{"formula": "K₀.₅Na₀.₅SbO₃/LaScO₃ heterojunction on a (001) LaGaO₃ substrate", "xc": "an ML model of a dielectric-dependent hybrid + spin-orbit coupling", "remark": "this method failed a lab check", "valence band lineup (first layer measured from the second layer) [eV]": -0.8}
{"formula": "β-(Al₀.₁₂₅Ga₀.₈₇₅)₂O₃/β-Al₁.₂₅In₀.₂₅Ga₀.₅O₃ heterojunction on a (−201) β-In₀.₂₅Ga₁.₇₅O₃ substrate", "xc": "an ML model of a dielectric-dependent hybrid + spin-orbit coupling", "remark": "this method failed a lab check", "valence band lineup (first layer measured from the second layer) [eV]": 0.2}